Crystal & Method & Interfacial dipole [eV] \\
\hline
tetragonal Ti$_{5}$Si$_{4}$(001) grown on tetragonal Ba$_{2}$CaWO$_{6}$(001) & ML-r²SCAN+rVV10 & 1.40 \\